Surrogate-model predictions for materials that may not exist (not calculations)

a-Si-Sr-O-N (cation ratio Si:Sr = 75:25, N/(N+O) = 0.09) was studied in ML-r²SCAN (remark: a learned potential made the glass), where its estimated electronic gap counting tail states equals 3.75 eV.
Within ML-r²SCAN+rVV10, the (100) surface of KAgZnSiS4 (I-4) is found to have an E_surf of 0.48 J/m².
Fe1 O8 Ti3 (No. 65) was studied in ML-r²SCAN+U, where its E_f equals -2.78 eV atom⁻¹.
Within an ML model of the study of adsorption in HSE06+D4 (starting from r²SCAN's structures), a (10-1) slab of Ca2 Ni1 Zn1 (No. 11) is found to have an energy of adsorption of hydrogen from D4-corrected HSE06 of -0.70 eV.
Within ML-r²SCAN with HSE06 band edges, substitutional Ni on the Al site in ordered Ga0.5Al0.5P (No. 160) (remark: further charges may be stable) is found to have a (-1/0) level relative to the valence band maximum of 0.88 eV.
a-B0.6Ga0.4O1.5 on top of InP was studied in ML-r²SCAN with hybrid band edges (remark: a learned potential made the glass; this method failed a lab check), where its ΔE_c (B0.6Ga0.4O1.5 minus InP) equals 2.66 eV.
Br2 O6 Sr1 (No. 147) was studied in ML-r²SCAN, where its elastic shear modulus equals 16.5 GPa.
Within ML-r²SCAN, Ga1 Li1 Mn5 Te7 (No. 44) (T = 300 K) is found to have a κ_L (isotopically pure) of 4.2 W/m·K.